Surrogate-model predictions

cubic FeNi$_{3}$(110) on γ′-Cu$_{3}$Al(100) | ML-predicted r2SCAN+rVV10 | ideal work of separation 3.48 J/m²
hexagonal NbN(10-11) on tetragonal Zr$_{5}$Te$_{4}$(110) | ML-predicted r2SCAN+rVV10 | ideal work of separation 2.35 J/m²
cubic Ni$_{3}$Ge(111) on cubic YB$_{6}$(111) | ML-predicted r2SCAN+rVV10 | ideal work of separation 2.68 J/m²
Pnma SrRuO3(010) on Fm-3m YP(100) | ML-predicted r2SCAN+rVV10 | ideal work of separation 3.43 J/m²
P21/c MoO2(100) on Im-3m Fe(110) | ML-predicted r2SCAN+rVV10 | ideal work of separation 2.68 J/m²
fcc Co(110) on cubic TbHg(110) | ML-predicted r2SCAN+rVV10 | ideal work of separation 3.14 J/m²
cubic Fe$_{4}$N(110) on cubic TaC(100) | ML-predicted r2SCAN+rVV10 | ideal work of separation 2.89 J/m²
P63/mmc Ru(0001) on I4/mcm Hf2Ge(112) | ML-predicted r2SCAN+rVV10 | ideal work of separation 4.43 J/m²